compound & method & remark & result \\
\hline
junction between β-Ga1.25Al0.75O3 and β-Ga0.5Al1.5O3 (substrate: β-Ga2O3(−201)) & an ML model of a dielectric-dependent hybrid + SOC & this method failed a lab check & CBO (β-Al1.5Ga0.5O3 − β-Al0.75Ga1.25O3) 0.63 eV \\
junction between PbZrO3 and KNbO3 (substrate: BaSnO3(001)) & an ML model of a dielectric-dependent hybrid + SOC & this method failed a lab check & CBO (KNbO3 − PbZrO3) -1.29 eV \\
junction between KNbO3 and AgTaO3 (substrate: PbSnO3(001)) & an ML model of a dielectric-dependent hybrid + SOC & this method failed a lab check & CBO (AgTaO3 − KNbO3) 0.76 eV \\
junction between KSb0.75Ta0.25O3 and SrGe0.5Hf0.5O3 (substrate: KTaO3(001)) & an ML model of a dielectric-dependent hybrid + SOC & this method failed a lab check & CBO (SrHf0.5Ge0.5O3 − KTa0.25Sb0.75O3) 3.95 eV \\
junction between β-Al0.25In0.25Ga1.5O3 and β-Al1.25In0.5Ga0.25O3 (substrate: β-Al0.25In0.25Ga1.5O3(010)) & an ML model of a dielectric-dependent hybrid + SOC & this method failed a lab check & CBO (β-Al1.25In0.5Ga0.25O3 − β-Al0.25In0.25Ga1.5O3) 0.42 eV \\
junction between β-Ga1.25Al0.75O3 and β-In0.5Al0.5GaO3 (substrate: β-AlIn0.5Ga0.5O3(−201)) & an ML model of a dielectric-dependent hybrid + SOC & this method failed a lab check & CBO (β-Al0.5In0.5GaO3 − β-Al0.75Ga1.25O3) -0.36 eV \\
β-Al1.25Ga0.75O3/β-Al0.5In0.25Ga1.25O3 on β-In0.25Ga1.75O3(010) & an ML model of a dielectric-dependent hybrid + SOC & this method failed a lab check & CBO (β-Al0.5In0.25Ga1.25O3 − β-Al1.25Ga0.75O3) -0.98 eV \\
junction between SrHfO3 and CaSnO3 (substrate: SrTiO3(001)) & an ML model of a dielectric-dependent hybrid + SOC & this method failed a lab check & CBO (CaSnO3 − SrHfO3) -1.62 eV \\
junction between CaGe0.5Zr0.5O3 and Sr0.5Ba0.5TiO3 (substrate: BaTiO3(001)) & an ML model of a dielectric-dependent hybrid + SOC & this method failed a lab check & CBO (Ba0.5Sr0.5TiO3 − CaZr0.5Ge0.5O3) -2.37 eV \\
KNbO3/Y0.5Bi0.5Al0.25Sc0.75O3 on LaScO3(001) & an ML model of a dielectric-dependent hybrid + SOC & this method failed a lab check & CBO (Y0.5Bi0.5Al0.25Sc0.75O3 − KNbO3) 1.88 eV \\
junction between BaGe0.5Hf0.5O3 and KNb0.5Ta0.5O3 (substrate: Ca0.5Pb0.5Sn0.5Ti0.5O3(001)) & an ML model of a dielectric-dependent hybrid + SOC & this method failed a lab check & CBO (KTa0.5Nb0.5O3 − BaHf0.5Ge0.5O3) -3.08 eV \\
junction between LaLuO3 and KNb0.75Ta0.25O3 (substrate: SrSnO3(001)) & an ML model of a dielectric-dependent hybrid + SOC & this method failed a lab check & CBO (KTa0.25Nb0.75O3 − LaLuO3) -3.84 eV \\